Wherever a method is named below, the value is a machine-learned estimate of what it would give, not a calculation or measurement. Some random noise has been added.

Question: For an interface holding 3.5 atoms/nm² of B between Rh(111) and LiF(001) (remark: this method failed a lab check: a work of adhesion's change between two substrates), what is the work of separation (relaxed separated slabs minus the joined interface, per unit area, with the impurity on its preferred side) in ML-r2SCAN+rVV10? Answer: 0.46 J/m².
[ML-r2SCAN+rVV10] The relaxed work of adhesion for the Au(001)/TaB(101) interface with N at a dose of 3.8e14 cm^-2 (remark: this method has passed no lab check, and failed one on pairs that react) is about 2.1 J/m².
The short answer is that the ML-r2SCAN+rVV10 relaxed work of separation for Sb(0001) on CoSi₂(111) with Mn at a coverage of 2.00 ML trapped beneath the film (remark: this method has passed no lab check, and failed one on pairs that react) is 2.81 J/m².
Based on ML-r2SCAN+rVV10, the relaxed work of adhesion for an overlayer of Pd(001) on polar orthorhombic hafnia-type HfO₂(210) with 1.3e15 atoms/cm² of S at the buried interface (remark: this method failed a lab check: a work of adhesion's change between two substrates) is estimated at 0.5 J/m².
For the work of separation of Sb(0001) bonded to B-terminated ZrB₂(0001) with Cr at a coverage of 2.00 ML in between (remark: not checked against measurements), ML-r2SCAN yields about 1.89 J/m².
Evaluating the work of separation for an interface holding an amount of Cl equivalent to 0.57 ML between Ag(111) and baddeleyite-type HfO₂(111) (remark: this method failed a lab check: a work of adhesion's change between two substrates) with ML-r2SCAN+rVV10 gives about 0.49 J/m².
For a system consisting of Pd(111) in contact with baddeleyite-type ZrO₂(1̄11) across an interface containing C at a coverage of 0.89 ML (remark: not checked against measurements), the ML-r2SCAN relaxed separation work is 0.8 J/m².
Q: What is the ML-r2SCAN+rVV10 work of separation for an interface holding C at 0.87 monolayer coverage between Pd(111) and baddeleyite-type HfO₂(111) (remark: this method failed a lab check: a work of adhesion's change between two substrates)? A: 0.4 J/m².
If ML-r2SCAN+rVV10 is used for NiAl(110) on CoSi₂(110) with Cl at a coverage of 0.45 ML between them (remark: this method has passed no lab check, and failed one on pairs that react), the resulting relaxed interfacial work of separation is about 0.5 J/m².
With exchange and correlation described by ML-r2SCAN, the interfacial work of separation (both surfaces relaxed, impurity retained by the one that binds it more strongly) for Ag(001)/VC(001) with 14.3 Al atoms per square nanometre between film and substrate (remark: not checked against measurements) is about 1.88 J/m².
Estimated relaxed interfacial work of separation for the interface between CuZn(110) and Sr₂TiO₄(001) containing a sheet density of 1.2e15 S atoms per cm² (remark: this method failed a lab check: a work of adhesion's change between two substrates) (ML-r2SCAN+rVV10): 0.8 J/m².
